Surrogate-model predictions

| formula | symmetry | case | theory | remark | result |
|---|---|---|---|---|---|
| cubic diindium trioxide | - | iron–calcium complex (Feᵢ–Ca_In) | ML-predicted DFT-HSE06 | shallow levels aren't counted | (2+/+) level relative to the valence band maximum 1.34 eV |
| hafnium zirconate | Pc | scandium–barium complex (Sc_Hf–Ba_Zr), modeled as an ordered alloy | surrogate DFT-HSE06 | - | E_bind for neutral pair from neutral constituents (positive means attraction) 0.79 eV |
| cubic BAs | F-43m | Cl on As's site next to F on As's site | ML-predicted DFT-HSE06 | - | E_bind for Fermi energy at the conduction band edge (positive means attraction) 1.43 eV |
| zinc-blende SiGe | - | carbon–phosphorus complex (Cᵢ–P_Ge), modeled as an ordered alloy | ML-DFT-HSE06 | shallow levels aren't counted | (0/−) level's depth below the conduction band minimum 0.53 eV |
| ceria (ceric oxide) | Fm3̄m | tungsten–boron complex (W_Ce–B_Ce) | ML-predicted DFT-HSE06 | shallow levels aren't counted | (+/0) level relative to the valence band maximum 2.87 eV |
| β-gallium sesquioxide | - | cobalt–lanthanum complex (Coᵢ–La_Ga) | surrogate DFT-HSE06 | - | E_bind for neutral pair from neutral constituents (positive means attraction) 0.04 eV |
| germanium | - | chromium–arsenic complex (Crᵢ–As_Ge) | estimated DFT-HSE06 | - | E_bind for As_Ge⁺ + Crᵢ⁰ + e⁻ -> (As_Ge-Crᵢ)⁰ (positive means attraction) 0.26 eV |
| Si2N2O | Cmc21 | S on O's site next to a vacancy of O | ML-DFT-HSE06 | shallow levels aren't counted | (2+/0) level's depth below the conduction band minimum 5.24 eV |
| aluminium nitride | - | beryllium–nickel complex (Beᵢ–Ni_Al) | estimated DFT-HSE06 | - | E_bind for Fermi energy at mid-gap (positive means attraction) 1.85 eV |
| polar orthorhombic hafnium(IV) oxide | Pca2₁ | tellurium–tin complex (Te_O–Sn_Hf) | ML-estimated DFT-HSE06 | - | E_bind for Sn_Hf⁰ + Te_O²⁺ -> (Sn_Hf-Te_O)²⁺ (positive means attraction) 0.62 eV |
| gallium monophosphide | - | migration of the calcium interstitial, +2 charge state | ML-predicted DFT-r2SCAN | - | migration barrier 1.45 eV |
| diamond-cubic carbon | Fd3̄m | migration of the chromium interstitial, +2 charge state | estimated DFT-r2SCAN | - | migration barrier 2.58 eV |
| α-quartz silicon(IV) oxide | P3₂21 | hydrogen–chromium complex (Hᵢ–Crᵢ) | surrogate DFT-HSE06 | - | E_bind for Crᵢ⁰ + Hᵢ⁻ -> (Crᵢ-Hᵢ)⁻ (positive means attraction) 0.76 eV |
| β-trisilicon tetranitride | - | vacancy–strontium complex (V_Si–Sr_Si) | surrogate DFT-HSE06 | shallow levels aren't counted | (+/0) level relative to the valence band maximum 0.62 eV |
| alpha-Al2O3 | R-3c | Hf on Al's site next to Lu on Al's site | ML-estimated DFT-HSE06 | shallow levels aren't counted | (−/2−) level relative to the valence band maximum 7.96 eV |
| hafnon (hafnium(IV) silicate) | - | vacancy–carbon complex (V_O–C_Hf) | surrogate DFT-HSE06 | - | E_bind for neutral pair from neutral constituents (positive means attraction) 1.42 eV |
| diamond cubic Si | Fd-3m | Au on Si's site next to interstitial Cu | ML-predicted DFT-HSE06 | - | E_bind for neutral pair from neutral constituents (positive means attraction) 1.22 eV |
| InGaZnO4 | P2/m | Ca on Zn's site next to Sc on Zn's site, an ordered alloy | ML-DFT-HSE06 | - | E_bind for Fermi energy at the valence band edge (positive means attraction) 0.03 eV |
| 2H-WSe2 | P63/mmc | Ga on W's site next to Ga on W's site | ML-estimated DFT-HSE06 | - | E_bind for Ga_W²⁻ + Ga_W²⁻ -> (Ga_W-Ga_W)⁴⁻ (positive means attraction) -1.23 eV |
| 4H-carborundum | - | manganese–silver complex (Mnᵢ–Ag_C) | ML-predicted DFT-HSE06 | - | E_bind for Ag_C⁻ + Mnᵢ⁺ -> (Ag_C-Mnᵢ)⁰ (positive means attraction) 2.65 eV |
| zinc monoxide | - | migration of the iron interstitial, +2 charge state | ML-predicted DFT-r2SCAN | - | migration barrier 0.84 eV |
| tetragonal SrTiO3 | I4/mcm | Ba on Sr's site next to Sb on Sr's site | surrogate DFT-HSE06 | - | E_bind for Fermi energy at the conduction band edge (positive means attraction) -0.05 eV |
| hexagonal lanthanum sesquioxide | P3̄m1 | migration of the zirconium interstitial, +4 charge state | ML-DFT-r2SCAN | - | migration barrier 1.93 eV |
| red copper oxide | Pn3̄m | beryllium–lithium complex (Beᵢ–Li_Cu) | ML-DFT-HSE06 | shallow levels aren't counted | (+/0) level relative to the valence band maximum 1.5 eV |
| gallium mononitride | - | vacancy–hafnium complex (V_N–Hf_Ga) | ML-estimated DFT-HSE06 | - | E_bind for Hf_Ga⁺ + V_N⁰ -> (Hf_Ga-V_N)⁺ (positive means attraction) 0.38 eV |
| α-quartz GeO2 | P3121 | Hf on Ge's site next to Te on O's site | estimated DFT-HSE06 | - | E_bind for Fermi energy at mid-gap (positive means attraction) 0.14 eV |
| zinc telluride | - | tungsten–aluminum complex (W_Zn–Al_Zn) | surrogate DFT-HSE06 | - | E_bind for Fermi energy at mid-gap (positive means attraction) 0.15 eV |
| SnO | P4/nmm | Sc migration by the interstitial mechanism, tetragonal, charge +3 | ML-predicted DFT-HSE06 | - | migration barrier 0.94 eV |
| aluminium arsenide | - | migration of the germanium interstitial, neutral | estimated DFT-HSE06 | - | migration barrier 1.01 eV |
| bixbyite scandium sesquioxide | - | fluorine–silver complex (F_O–Ag_Sc) | ML-estimated DFT-HSE06 | shallow levels aren't counted | (2+/+) level relative to the valence band maximum 0.26 eV |
| zinc monoselenide | - | rhenium–cadmium complex (Re_Zn–Cd_Zn) | estimated DFT-HSE06 | - | E_bind for neutral pair from neutral constituents (positive means attraction) 0.14 eV |
| rock-salt titanium(IV) carbide | Fm3̄m | vacancy-assisted diffusion of substitutional zirconium on titanium sites | ML-DFT-r2SCAN | - | migration barrier 5.28 eV |